Estimates, from a fitted model

For each compound: ML-estimated lattice constant c [Å]; ML-estimated thermal conductivity [W/(m K)]; ML-estimated bulk modulus [gigapascals]; ML-estimated volume per atom V₀ [Å³]; ML-estimated melting point [kelvin]
HoPd6Sn4Ge2 (#191): 9.66 14 120 18.30 1275
P63/m RbMnCO3F2: 9.40 1.8 33 13.99 873
P63/mmc CaPdO3: 8.19 6.5 140 11.40 1559
YNO4 (#187): 6.75 4.0 90 11.77 1219
R3c Eu6FeO12: 10.18 3.0 150 13.81 1998
DyNiAl (#189): 3.703 15 90 18.15 1475
I-4m2 Cr2InCo: 5.42 10 130 14.01 1496
Li6LaV2Ga3O14 (#166): 11.55 2.3 90 10.99 1310
P63mc Y2.94Ta0.06Te4O12F: 8.02 1.3 58 15.63 1393
P4/nmm SrMnPF: 8.76 4.6 61 18.63 1513
CaSi2H2O4 (#96): 10.38 2.9 42 13.10 843
I4/mmm GdScSb: 11.16 6.4 65 26.0 2053
Ba5Al5Tl (#187): 12.61 4.2 30 32.8 1053
K2CoO2 (#139): 10.36 2.3 36 19.51 1150
P63mc K6CoSe4: 8.71 1.1 22 32.6 1079
K2CdTe2O6 (#166): 15.04 1.1 40 17.28 1062
HoRu6Mo6 (#191): 7.20 16 260 15.41 2060
P6/mmm TbCo4Si: 4.330 15 150 13.72 1666
I4/mmm SrCrFeAs2: 11.99 2.9 60 19.89 1515
I4/mmm RbZnAgSe2: 13.56 0.63 27 26.3 1140
PrSeBr (#129): 8.22 1.0 43 28.9 1445
I-42m Cu2.49Zn0.51SbS4: 12.22 2.2 69 19.93 969
Ho2P7 (#166): 8.13 3.7 74 19.58 1507
CsNiH3 (#194): 6.96 7.0 18 15.99 690
P63/mmc Re0.99Cr0.01B2: 7.72 79 370 9.03 2683
AuClO4 (#88): 8.41 2.6 21 15.34 457
P-6 Er2Mn3Cu9P7: 3.261 1.6 110 14.22 1369
Mn0.7Co0.3Sb2O4 (#135): 6.77 2.2 50 15.80 1073
Na2CaH4 (#139): 12.43 4.7 28 13.92 865
Cs2CuCl3.7Br0.3 (#139): 15.71 0.68 16 32.5 687
R-3 K8CeO6: 10.27 2.0 42 20.3 1197
Mn9Zn3Si5Ir (#189): 5.71 7.3 130 13.16 1412